Task: estimate the ML-r²SCAN+U result for Fe/Sb site exchange in Fe3ZnCa2SbO10 (P-31m) (charge: 0).
Answer: energy to exchange two nearby atoms 1.05 eV

Task: estimate the ML-r²SCAN+rVV10 with HSE06 band edges result for Pnma SrRuO3(010) on R-3m B6O(10-11) (remark: this method failed a lab check).
Answer: electron barrier 1.70 eV

Task: estimate the ML-r2SCAN meta-GGA result for Sr16Cu3Ge2Rh (C2/m).
Answer: plasma frequency 1.53 eV

Q: What does ML-DFT (PBEsol) give for the (0001) surface of ScY2C3 (P63/mmc)?
A: The work function is 3.16 eV.

Task: estimate the ML-r²SCAN+U result for MnMoNa2O4 (P2/m) (300 K).
Answer: isotopically pure lattice thermal conductivity 8.0 W/(m K)

Q: What does ML-r²SCAN+rVV10 with HSE06 band edges give for a fcc Ac(111) contact to cubic ZnS(110) (remark: this method failed a lab check)?
A: The electron barrier is 1.00 eV.

Task: estimate the ML-HSE06 + spin-orbit coupling result for In0.125Al0.6875Ga0.1875Sb/InAs0.9375Sb0.0625 on GaSb(110) (remark: this method failed a lab check).
Answer: electron barrier from the first layer into the second -1.35 eV

Q: What does ML-HSE06 + spin-orbit coupling give for CdMgS (43.75% Cd)/GaAsP (37.5% P) grown on MgS0.6875Se0.3125(110) (remark: this method failed a lab check)?
A: The hole barrier from the first layer into the second is -1.93 eV.

Q: What does ML-r2SCAN meta-GGA give for Co3RhPb3Ge3La6 (R3)?
A: The bulk modulus is 68 GPa.

Q: What does ML-r²SCAN, from the Fermi surface give for Sn3Sr5F (I4/mcm)?
A: The mean plasma frequency is 1.36 eV.

Task: estimate the ML-r²SCAN, quasi-harmonic to first order result for NiO2 (Pbcn).
Answer: mean linear thermal expansion at 300 K by r2SCAN 5.9 10⁻⁶/K

Task: estimate the ML model of a dielectric-dependent hybrid + spin-orbit coupling result for CaZrO3/NaSbO3 grown on YLuO3(001) (remark: this method failed a lab check).
Answer: hole barrier from the first layer into the second 0.11 eV

Task: estimate the ML-r²SCAN with hybrid band edges result for Sc0.6Ta0.4O1.9/GaAs (remark: a learned potential made the glass; this method failed a lab check).
Answer: electron barrier 1.68 eV

Task: estimate the ML-r2SCAN meta-GGA result for amorphous Co57Nb36Si7 alloy (at.%) (remark: a learned potential made the glass; the modulus is about 15% above a fully relaxed glass's).
Answer: Young's modulus 156 GPa

Task: estimate the ML-r2SCAN meta-GGA result for Ga2Sc5As (Amm2).
Answer: formation energy -0.80 eV per atom

Task: estimate the ML-r2SCAN meta-GGA result for the SiSF2(111) surface (Amm2) (from the bulk band edges).
Answer: ionization energy 7.83 eV

Task: estimate the ML-RPBE result for the Mo4Fe3F22(103) surface (I-42m).
Answer: adsorption energy of N by RPBE 0.49 eV

Q: What does ML-r2SCAN meta-GGA give for W20Cu6Mn9 (Pmmm)?
A: The shear modulus is 113 GPa.

Q: What does ML-r²SCAN+rVV10 give for C49 ZrSi2(010)/monoclinic Y2MoO6(100) (remark: this method failed a lab check)?
A: The work of separation is 1.96 J/m².

Q: What does ML-r²SCAN+rVV10 give for cubic CaS(100)/hexagonal LiPd(10-11) (remark: this method failed a lab check)?
A: The work of separation is 1.13 J/m².

Task: estimate the ML-r²SCAN with HSE06 band edges result for Ru on H-terminated diamond(111) (remark: this method failed a lab check).
Answer: electron barrier 4.67 eV

Task: estimate the ML-r²SCAN with HSE06 band edges result for S on O's site in In7Nb3O18 (P1) (in the growth that favours it most) (remark: further charges may be stable).
Answer: formation energy with Fermi level in mid gap 1.36 eV

Task: estimate the ML-r2SCAN meta-GGA result for the ordered Na4Zn0.5Cd0.5I4O(100) surface (P-1).
Answer: ionization energy 5.88 eV

Q: What does ML-r2SCAN meta-GGA give for Ca2PtO3 (C2/m)?
A: The hole mass is 1.84 m_e.

Task: estimate the ML-r2SCAN meta-GGA result for a neutral V_{Se} center in B2 EuSe (Se-rich).
Answer: formation energy 4.34 eV

Q: What does ML-r²SCAN+U and HSE06 give for CaMn(CrO3)2 (R-3)?
A: The static dielectric constant is 11.3.

Q: What does ML-r²SCAN with HSE06 band edges give for a Cr_{Sc} center in VScO4 (I41/amd) (remark: further charges may be stable)?
A: The transition level above valence band (0/-1) is 3.78 eV.

Q: What does ML-r2SCAN meta-GGA give for Be8CaN6 (C2/m) (300 K)?
A: The isotopically pure lattice thermal conductivity is 17.1 W/(m K).

Q: What does ML-r²SCAN with hybrid band edges give for Sc0.8P0.2O1.7/GaN (remark: a learned potential made the glass; this method failed a lab check)?
A: The electron barrier is 2.52 eV.

Task: estimate the ML-r2SCAN meta-GGA result for Hf/V site exchange in VHfSi (P4/nmm) (charge: 0).
Answer: energy to exchange two nearby atoms 2.03 eV

Q: What does ML-r2SCAN meta-GGA give for the ZrO2/Ir3Mn interface (remark: a learned potential made the glass; this method failed a lab check)?
A: The effective work function is 4.71 eV.

Task: estimate the ML-r2SCAN meta-GGA result for ordered Y6Al0.25In2Ga0.75O (Fm-3m).
Answer: shear modulus 46.9 GPa